Surrogate-model predictions

Formula & Method & Remark & Result \\
\hline
FeAs2(010)/t-ZrO2(001) junction & ML-predicted r²SCAN+rVV10 & - & work of interfacial separation 0.77 J m⁻² \\
NbPd3(112)/GaF3(10-14) junction & ML-predicted r²SCAN+rVV10 & this method failed a lab check: work of separation & work of interfacial separation 1.33 J m⁻² \\
P63/mcm Sc5Ge3(0001) on P-3m1 La2O2Se(0001) & ML-predicted r²SCAN+rVV10 & this method failed a lab check: work of separation & work of interfacial separation 1.47 J m⁻² \\
RbI(110)/Cu3VS4(110) junction & ML-predicted r²SCAN+rVV10 & - & work of interfacial separation 0.79 J m⁻² \\
P63/mmc ZrNi3(0001) on I4/mcm CoSn2(100) & ML-predicted r²SCAN+rVV10 & - & work of interfacial separation 2.62 J m⁻² \\
LaCd(100)/CaGeN2(001) junction & ML-predicted r²SCAN+rVV10 & this method failed a lab check: work of separation & work of interfacial separation 3.06 J m⁻² \\
Sr(001) on Si-ended CoSi(111) (FeSi type) & ML-predicted r²SCAN+rVV10 & this method has passed no lab check, and failed one on pairs that react & work of separation (WoS) 2.28 J m⁻² \\
Fm-3m LiCl(100) on P-421m AgYTe2(001) & ML-predicted r²SCAN+rVV10 & - & work of interfacial separation 0.37 J m⁻² \\
AlInP2(001) [zincblende (100)]/t-HfO2(001) junction & ML-predicted r²SCAN+rVV10 & - & work of interfacial separation 0.54 J m⁻² \\
Zr(10-10)/Xe(100) junction & ML-predicted r²SCAN+rVV10 & this method failed a lab check: work of separation & work of interfacial separation 0.27 J m⁻² \\
WTe2(001)/Cr3C(001) junction & ML-predicted r²SCAN+rVV10 & - & work of interfacial separation 1.9 J m⁻² \\
LaRh(010)/CsPbCl3(100) junction & ML-predicted r²SCAN+rVV10 & this method failed a lab check: work of separation & work of interfacial separation 1.11 J m⁻² \\
ScAlN2(110) [wurtzite (10-10)]/MgSiAs2(110) junction & ML-predicted r²SCAN+rVV10 & - & work of interfacial separation 1.31 J m⁻² \\
LaGa2(0001)/4H SiC(11-20) junction & ML-predicted r²SCAN+rVV10 & this method failed a lab check: work of separation & work of interfacial separation 2.77 J m⁻² \\
TiSe(10-10)/YCuS2(101) junction & ML-predicted r²SCAN+rVV10 & this method failed a lab check: work of separation & work of interfacial separation 0.49 J m⁻² \\
CoSi2(110)/ScPtSb(110) junction & ML-predicted r²SCAN+rVV10 & this method failed a lab check: work of separation & work of interfacial separation 2.48 J m⁻² \\